Crystal & Symmetry & Functional & Remark & ω$_{max}$(Γ) [cm⁻¹] \\
\hline
LuZnScO$_4$ & R3m, no. 160 & ML-r2SCANh & without LO-TO splitting & 656 \\
Co$_7$NiP$_4$ & Pm, no. 6 & ML-r²SCAN & without LO-TO splitting & 467 \\
BaGa$_2$HfO$_6$ & C2/c, no. 15 & ML-r²SCAN & without LO-TO splitting & 808 \\
cubic perovskite CsSrF$_3$ & - & ML-r²SCAN & without LO-TO splitting & 342 \\
SrTi5O11 & P21/c & ML-r2SCANh & without LO-TO splitting & 873 \\
Mn$_2$Fe$_3$Rh$_3$ & Immm, no. 71 & ML-r²SCAN & without LO-TO splitting & 275 \\
Cu5Sn6Sb2 & R-3m & ML-r²SCAN & without LO-TO splitting & 190 \\
Cs$_2$NiPb & Cmcm, no. 63 & ML-r²SCAN & without LO-TO splitting & 211 \\
PrDyAg$_2$S$_4$ & Cm, no. 8 & ML-r²SCAN & without LO-TO splitting & 308 \\
Sr$_2$CuInO$_4$ & P2$_1$/c, no. 14 & ML-r2SCANh & without LO-TO splitting & 678 \\
Al$_2$Te$_2$S & C222$_1$, no. 20 & ML-r2SCAN+rVV10 & without LO-TO splitting & 457 \\
Ca4SnP4 & P42/nmc & ML-r²SCAN & without LO-TO splitting & 340 \\